Machine-learning estimates, not calculations

Q: What does estimated r2SCAN+rVV10 give for cubic ScNiSb(100) on an orthorhombic As2O5(100) substrate?
A: The ideal work of separation is 2.6 J/m².

Q: What does estimated r2SCAN+rVV10 give for hexagonal Pt2B(0001) on a cubic AlAs(111)A substrate (remark: this method failed a lab check: work of separation)?
A: The ideal work of separation is 2.27 J/m².

Q: What does estimated r2SCAN+rVV10 give for body-centered tetragonal In(101) on a tetragonal BaCu2O2(100) substrate (remark: this method failed a lab check: work of separation)?
A: The ideal work of separation is 0.97 J/m².

Q: What does estimated r2SCAN+rVV10 give for hexagonal Pt2Ge(10-10) on a η′-Cu6Sn5(001) substrate?
A: The ideal work of separation is 2.62 J/m².

Task: estimate the estimated r2SCAN+rVV10 result for A15 Nb3Au(110) on a cubic Li2Se(110) substrate (remark: this method failed a lab check: work of separation).
Answer: ideal work of separation 1.33 J/m²

Task: estimate the estimated r2SCAN+rVV10 result for orthorhombic KNbO3(100) on a PbFCl-type NdSF(001) substrate.
Answer: ideal work of separation 0.51 J/m²

Q: What does estimated r2SCAN+rVV10 give for C2/m Ni3Sn4(001) on I41/amd Mo2N(101)?
A: The ideal work of separation is 3.54 J/m².

Q: What does estimated r2SCAN+rVV10 give for P6/mmm SrPd5(10-10) on Fm-3m PbSe(100) (remark: this method failed a lab check: work of separation)?
A: The ideal work of separation is 1.75 J/m².